A fitted model's guesses for materials that may not exist:

[ML-r2SCAN] PtBe4Al (R-3m), (01-15) slab: surface energy γ = 1.76 J/m2
[ML-r2SCAN] Ni6Zn2N (P4/mmm), (102) slab: surface energy γ = 1.86 J/m2
[ML-r2SCAN] BaZr5 (P-62m), (20-21) slab: surface energy γ = 1.01 J/m2
[ML-r2SCAN+D4] silicon diselenide (P-3m1), (01-13) slab: surface energy γ = 0.19 J/m2
[ML-r2SCAN+D4] PtSnO4 (Cmmm), (511) slab: surface energy γ = 1.70 J/m2
[ML-r2SCAN] GaMo2 (P63/mmc), (11-23) slab: surface energy γ = 2.42 J/m2
[ML-r2SCAN] BaZrTi2O7 (I41/a), (112) slab: surface energy γ = 1.00 J/m2
[ML-r2SCAN] KNi3Ga2 (P6/mmm), (11-21) slab: surface energy γ = 0.99 J/m2
[ML-r2SCAN] Ra3In2Ge4Se14 (P321), (22-41) surface: surface energy γ = 0.40 J/m2
[ML-r2SCAN] KYSn4S10 (C2/m), (30-1) surface: surface energy γ = 0.29 J/m2
[ML-r2SCAN+rVV10] Y2Mg3P4 (R-3m), (10-11) slab: surface energy γ = 0.98 J/m2
[ML-r2SCAN] Ta8As5 (P-4m2), (201) slab: surface energy γ = 1.55 J/m2
[ML-r2SCAN+U] FeGaO3 (P63/mmc), (10-12) surface: surface energy γ = 1.46 J/m2
[ML-r2SCAN] SrPdS2 (Cmcm), (151) slab: surface energy γ = 0.54 J/m2
[ML-r2SCAN] Ag3Au2Sn (Fddd), (111) slab: surface energy γ = 0.78 J/m2
[ML-PBEsol] Mg3Au (P-6m2), (0001) slab: surface energy γ = 0.83 J/m2